These calculated values have been blurred a little, so none is exact.

With exchange and correlation described by approximate DFT (r2SCAN), the segregation energy from bulk Si0.5Ge0.5 for interstitial Br at the Si0.5Ge0.5/Ge(001) interface (1.55×10¹⁴ per cm²) (remark: the alloy is an ordered stand-in) is about -0.01 eV.
For the interface segregation energy E_seg with respect to bulk Ge of B substituting for Ge or Si at the Ge/Si(110) heterointerface (1.59×10¹⁴ per cm²), approximate DFT (r2SCAN) yields about 0.15 eV.
The approximate hybrid DFT (HSE06) functional places the segregation energy from bulk GaAs for H as an interstitial at the interface of GaAs on Ge(001) (1.55×10¹⁴ per cm²) (remark: another sort of site lies lower) at -0.51 eV.
The value we adopt for the approximate DFT (r2SCAN) segregation energy from bulk GaAs of interstitial Cu at the In0.25Ga0.75As/GaAs(001) interface (0.78×10¹⁴ per cm²) is -0.1 eV.
For interstitial O at the Si0.75Ge0.25/Si(110) interface (1.19×10¹⁴ per cm²) (remark: the alloy is an ordered stand-in), approximate DFT (r2SCAN) gives the interface segregation energy E_seg with respect to bulk Si as about -0.2 eV.
Our approximate DFT (r2SCAN) estimate of the segregation energy from bulk GaN for substitutional Zn on the Al or Ga site at the AlN/GaN(0001) heterointerface (2.85×10¹⁴ per cm²) is -0.1 eV.
Our approximate DFT (r2SCAN) estimate of the segregation energy from bulk Si0.75Ge0.25 for interstitial Cl at the Si0.75Ge0.25/Si(110) interface (1.19×10¹⁴ per cm²) (remark: the alloy is an ordered stand-in) is about -0.05 eV.
The approximate DFT (r2SCAN) number for the segregation energy from bulk Si0.5Ge0.5 of Cl as an interstitial at the interface of Si0.5Ge0.5 on Si(111) (1.95×10¹⁴ per cm²) (remark: the alloy is an ordered stand-in) is -0.01 eV.
We consider substitutional Mn on the Al or Ga site at the AlN/GaN(0001) heterointerface (2.85×10¹⁴ per cm²) (remark: a nearly equal site gives another shift), for which the approximate DFT (r2SCAN) segregation energy from bulk GaN is about -0.01 eV.
